Estimates, from a fitted model

For each compound: ML-estimated formation enthalpy [eV/atom]; ML-estimated mean atomic volume [Å³]; ML-estimated thermal conductivity [W/(cm K)]
Cs4Bi2O5 = -1.5 26.1 0.0069
Cr3S2 = -0.61 13.96 0.0437
GaCuNi2 = -0.29 11.71 0.80
Sb3Ni2 = -0.26 19.02 0.365
La3Co2Ni4Ge4 = -0.63 17.51 0.099
LuSBrO3 = -2.3 18.48 0.0231
Mg3CsAs3 = -0.73 26.8 0.0152
DyHfO8Tl3 = -2.1 13.52 0.0159
InSeF = -1.6 21.3 0.0275
Pr6Cd4Hg2Te15 = -1.1 32.4 0.0057
RbZr2N3 = -1.5 15.79 0.072
Hf5Pb3 = -0.36 22.6 0.051
Na2ReBr6 = -1.1 29.8 0.0073
BaLa2 = -0.02 45.9 0.091
YGe6 (Cmcm) = -0.25 20.0 0.169
ZrSn22 (Fd-3m) = -0.09 28.2 0.218
Sm5H3O9 = -3.1 12.35 0.0195
NiCo2F8 (P4/mcc) = -2.1 12.21 0.0312
PO2 = -2.2 13.53 0.050
SiTiTe = -0.71 19.71 0.184
SrNi (Cmcm) = -0.04 26.4 0.080
Hf4N5 = -1.8 10.75 0.053
Ag5Hg8 = -0.03 20.2 0.410
CsBiCl4 = -1.5 33.0 0.00353
Na3InN2 = -0.15 15.40 0.0461
YbCe2V2Co22 = -0.10 13.08 0.138
Ba(AlH4)2 = -0.27 12.05 0.0390
Li2H2WO3F4 (P212121) = -2.3 10.71 0.0126
I7InPb2 = -0.60 40.7 0.00347
Cs3BH6 = -0.36 21.2 0.0099
NiSnO3 = -1.7 10.93 0.103
CeFeS3 = -1.5 20.1 0.0198